## Zr₂NbVZn₄ (P-4m2)
ML-r2SCAN meta-GGA results
intraband plasma frequency: 1.9 eV

## PdTa₂O₇ (Cmmm)
ML-r2SCAN+rVV10 results
intraband plasma frequency: 0.9 eV